{"formula": "CoZn13 contact to aluminum arsenide (110)", "xc": "ML-r²SCAN with HSE06 band edges", "remark": "this method failed a lab check", "electron barrier [eV]": 0.98}